Properties predicted by machine learning for known or invented materials (not calculations)

According to ML-r²SCAN, K9Cr31Te30 (#6) has a shear modulus of 12 GPa.

At the ML-r²SCAN level, amorphous S63Mg37 oxynitride with 33% N (remark: a learned potential made the glass) shows a formation energy E_f of -1.9 eV atom⁻¹.

According to ML-r2SCAN+rVV10, Ge(110) [Fd-3m] with a Ba2HfS4(001) [I4/mmm] overlayer (remark: this method failed a lab check) has an ideal work of separation (W_sep) of 0.6 J m⁻².

According to ML-r²SCAN, the Zn2Co3TaO8 (01-15) surface (#166) has a surface energy γ of 1.5 J m⁻².

At the ML-r²SCAN level, Dy2BaTiO6 (#14) (absolute temperature 300 K) shows a lattice thermal conductivity κ_pure of isotopically pure material of 2.1 W/m·K.

At the ML-r²SCAN level, CuCoGeO4 (#74) (remark: without LO-TO splitting) shows a highest phonon wavenumber at q = 0 (without LO–TO splitting) of 708 cm⁻¹.

According to ML-r2SCAN with HSE06's shift, amorphous Zr59La38B3 oxide (remark: a learned potential made the glass; this method failed a lab check) has a predicted Tauc bandgap E_g of 5.2 eV.

At the ML-r2SCAN with hybrid band edges level, the GaN/Zr0.8Ti0.2O1.71N0.19 interface (remark: a learned potential made the glass; this method failed a lab check) shows a conduction band offset (Zr0.8Ti0.2O1.71N0.19 relative to GaN) of 0.8 eV.

According to ML-r2SCAN+rVV10, a dilute Cu solute in Bi (C2/m) has a dissolution energy from the elemental solute of 1.1 eV.

At the ML-r2SCAN+rVV10 with HSE06 band edges level, Cu(001)/YF3(111) shows a barrier height Φ_Bn of 4.0 eV.

According to ML-r2SCAN+rVV10 with HSE06 band edges, PbI2(0001) [P6_3mc] [4H polytype] deposited on RbHoO2(10-14) [R-3m] (remark: 4f levels left out) has a valence band offset (PbI2 relative to RbHoO2) of -1.4 eV.

At the ML-r2SCAN+U level, LuBiRh2Mo2O12 (Pc) shows a shear modulus of 77 GPa.